Sr₃LiCu₇Pt₇ (space group P6/mmm) was studied in ML-PBEsol, where its electrical resistivity at 300 K equals 14.0 micro-ohm cm.
Within ML-r2SCAN, Ca₂CoCu₄Ge₂ (space group I4/mmm) is found to have an electrical resistivity at 300 K of 28.0 micro-ohm cm.